Machine-learning estimates, not calculations

According to ML-estimated DFT (r2SCAN), diffusion of interstitial He in tetragonal O2Zr (P42/nmc) (q = 0) has a migration barrier of 1.23 eV.
According to estimated hybrid DFT (HSE06), Be replacing Ga next to a N self-interstitial in wurtzite GaN (P63mc) (remark: shallow levels aren't counted) has a transition level above valence band (+1/0) of 1.03 eV.